* TiP3N6 in C2, no. 5: ML-r2SCAN+rVV10 estimated energy band gap 0.52 eV
* GaMg2Ca in Cmcm, no. 63: ML-r2SCAN+rVV10 estimated energy band gap 0.00 eV